Machine-learning estimates, not calculations

The Al_Si–Sn_Si pair in 4H-SiC (P6₃mc) was studied in surrogate DFT-HSE06, where its binding energy (positive if they attract) (Al_Si(-1) + Sn_Si(0) → Al_Si–Sn_Si(-1)) equals -0.04 eV. Within ML-predicted DFT-HSE06, a Mn dopant on a Ga site complexed with a vanadium interstitial defect in GaN is found to have a binding energy (positive if they attract) (Mn_Ga(-1) + vanadium_i(+2) → Mn_Ga–vanadium_i(+1)) of 1.88 eV. Within ML-DFT-HSE06, the Cd_Hf–Fᵢ pair in monoclinic HfO₂ is found to have a binding energy (positive if they attract) (between neutral defects) of 1.12 eV. Within ML-estimated DFT-HSE06, Mg on Al's site next to interstitial Na in α-Al2O3 (R-3c) is found to have a binding energy (positive if they attract) (Mg_Al(-1) + Na_i(-1) → Mg_Al–Na_i(-2)) of -0.02 eV.